Surrogate-model predictions

Formula	Method	Remark	Work of separation W_sep [J/m²]
Sr(111) bonded to Y-terminated YB2(11−21)	ML-r2SCAN+rVV10	this method has passed no lab check, and failed one on pairs that react	1.1
cubic MgAg(110) on a tetragonal MgTa2O6(101) substrate	ML-r2SCAN+rVV10	this method failed a lab check: work of separation	0.93
rhombohedral BaGeF6(10-10) on a cubic Rb2PtCl6(100) substrate	ML-r2SCAN+rVV10	-	0.44
P213 ZrOS(110) on Fm-3m K2Te(110)	ML-r2SCAN+rVV10	-	0.92
rhombohedral Ni3S2(10-11) on a rhombohedral CuAlO2(01-12) substrate	ML-r2SCAN+rVV10	this method failed a lab check: work of separation	0.85
hexagonal Zr(10-11) on a hexagonal Nb3S4(10-10) substrate	ML-r2SCAN+rVV10	-	2.79
tetragonal Gd2BiO2(001) on a cubic KI(100) substrate	ML-r2SCAN+rVV10	this method failed a lab check: work of separation	0.55
Im-3m W(100) on I4/mmm Rb2CaH4(001)	ML-r2SCAN+rVV10	this method failed a lab check: work of separation	0.76
Pb(111) on OsB2(110) (ruthenium diboride structure)	ML-r2SCAN+rVV10	this method has passed no lab check, and failed one on pairs that react	1.49
tetragonal Zr3Te(110) on a cubic Li2O(111) substrate	ML-r2SCAN+rVV10	this method failed a lab check: work of separation	1.44
hexagonal CoSn(0001) on a hexagonal BeO(10-10) substrate	ML-r2SCAN+rVV10	this method failed a lab check: work of separation	1.32
orthorhombic ZrSi(001) on a rhombohedral Bi2GeTe4(0001) substrate	ML-r2SCAN+rVV10	this method failed a lab check: work of separation	0.94
hexagonal Zr(10-11) on a cubic LaSe(100) substrate	ML-r2SCAN+rVV10	-	1.77
hexagonal Ti2InN(0001) on a rhombohedral Al2O3(0001) substrate	ML-r2SCAN+rVV10	this method failed a lab check: work of separation	1.67
cubic Ar(100) on an orthorhombic BaBr2(100) substrate	ML-r2SCAN+rVV10	-	0.12
cubic Nb3Sn(111) on a rhombohedral PdCoO2(0001) substrate	ML-r2SCAN+rVV10	-	5.03
Fm-3m LaTe(100) on Fm-3m ZrB12(100)	ML-r2SCAN+rVV10	-	2
Pm-3m ScPd3(100) on Pbam Ru5Si3(100)	ML-r2SCAN+rVV10	-	3.87
P6/mmm HfB2(10-11) on P63/mmc Zr(0001)	ML-r2SCAN+rVV10	-	4.4
hexagonal WC(11-20) on an orthorhombic OsAs2(010) substrate	ML-r2SCAN+rVV10	this method failed a lab check: work of separation	3.03
monoclinic Nb2Se3(10-1) on an orthorhombic Sr3SiO(100) substrate	ML-r2SCAN+rVV10	this method failed a lab check: work of separation	1.07
Y(0001) bonded to BeO(10−10)	ML-r2SCAN+rVV10	this method failed a lab check: a work of adhesion's change between two substrates	0.92
cubic MgPd(110) on an orthorhombic KO(010) substrate	ML-r2SCAN+rVV10	this method failed a lab check: work of separation	0.61
orthorhombic Ta5B6(010) on an orthorhombic BaPbO3(121) substrate	ML-r2SCAN+rVV10	this method failed a lab check: work of separation	3.17